Formula	Functional	Remark	Formation energy [eV/atom]
Zr₀.₆₃La₀.₂₃Y₀.₀₇Al₀.₀₇Ox glass	ML-r2SCAN+rVV10	a learned potential made the glass	-3.69
Zr₀.₃₉Mg₀.₃₂Y₀.₂₉ glass	ML-r2SCAN	a learned potential made the glass	0.13
Ta₀.₅₆Si₀.₃₇O₀.₀₇ glass (mass density 3.077 g cm⁻³)	ML-r2SCAN+rVV10	a learned potential made the glass	-0.09
indium zinc tin oxide glass (Zn/(In+Zn+Sn) = 0.36, Sn/(In+Zn+Sn) = 0.07)	ML-r2SCAN+rVV10	a learned potential made the glass	-1.70
Fe₀.₆₂Co₀.₂₆Si₀.₁₂ glass	ML-r2SCAN	a learned potential made the glass	-0.02
B₀.₃₉Ta₀.₃₇Al₀.₂₄Ox glass	ML-r2SCAN+rVV10	a learned potential made the glass	-2.86
amorphous Mg58La42 oxide	ML-r2SCAN+rVV10	a learned potential made the glass	-3.20
amorphous Nb73Si27 oxide	ML-r2SCAN+rVV10	a learned potential made the glass	-2.86
amorphous In63Se29Te8	ML-r2SCAN+rVV10	a learned potential made the glass	-0.30
amorphous Ni54Ta46	ML-r2SCAN	a learned potential made the glass	-0.10
W₀.₃₇Al₀.₃₆Zr₀.₂₇Ox glass	ML-r2SCAN+rVV10	a learned potential made the glass	-2.86
amorphous As31Si30Bi3Se36	ML-r2SCAN+rVV10	a learned potential made the glass	-0.14